| Compound | Method | Remark | Work of separation W_sep [J/m^2] |
|---|---|---|---|
| Ti8C5(0001) [R-3m]/CdTe(110) [F-43m] stack | ML-r2SCAN+rVV10 | this method failed a lab check | 2.22 |